A machine-learned model estimated all of the following values to approximate the stated functional; they are not calculations or measurements. Some random noise has been added.

The ML-estimated HSE06 prediction for the pair binding energy (neutral defects, isolated defects minus complex) of a Ta–H defect pair (Ta_Ge–H_i) in zinc-blende Si0.5Ge0.5 (chemically ordered alloy) is about 1.9 eV.
For a Sb_Si-Au_Si pair in diamond cubic Si, we find the ML-estimated HSE06 binding energy (positive means attraction) for neutral pair from neutral constituents to be 1.3 eV.
The ML-estimated HSE06 binding energy (positive if they attract) (between neutral defects) for the Fe_Ge–V_Ge complex in diamond-cubic Ge (Fd-3m) is 1.76 eV.
When a vacancy decorated with two Mg and two S on adjacent substitutional sites in Si (remark: all defects neutral) is treated with ML-estimated HSE06, the total vacancy-dopant binding energy is 8.1 eV.
